Compound & Symmetry & System & Method & Heat capacity weighted anharmonic linewidth percent of frequency \\
\hline
Cl$_5$CoFe$_2$ & P$\bar{1}$ & T/K = 300 & ML-r2SCAN meta-GGA & 3.62 \\
MgPSeTe$_2$ & C2/m & T/K = 300 & ML-r2SCAN+rVV10 & 2.07 \\
C$_2$Ca$_4$N$_3$Se & P$\bar{1}$ & T/K = 300 & ML-r2SCAN meta-GGA & 2.49 \\
ScBiTe3 & Pnma & at 300 K & ML-r2SCAN+rVV10 & 2.04 \\
CaMo2O4 & Pmmn & at 300 K & ML-r2SCAN+U & 1.13 \\
Ra$_3$S$_4$Sr & Cmmm & T/K = 300 & ML-r2SCAN+rVV10 & 2.72 \\
LaMnTe$_2$ & Pm & T/K = 300 & ML-r2SCAN+rVV10 & 2.02 \\
YFeTeO6 & P-31c & at 300 K & ML-r2SCAN meta-GGA & 1.27 \\
CuMn$_3$S$_8$Si$_2$ & I4$_1$/a & T/K = 300 & ML-r2SCAN meta-GGA & 3.88 \\
NaSbO$_3$ (sodium metaantimonate) & R$\bar{3}$ & T/K = 300 & ML-r2SCAN meta-GGA & 1.43 \\
Be$_3$HgO$_4$ & Pmn2$_1$ & T/K = 300 & ML-r2SCAN meta-GGA & 1.26 \\
SrHgSbF & P4/nmm & at 300 K & ML-r2SCAN meta-GGA & 6.26 \\